* 1L PbI2 on an Ag(100) electrode: ML-r2SCAN+rVV10 unrelaxed work of separation 0.4 J/m²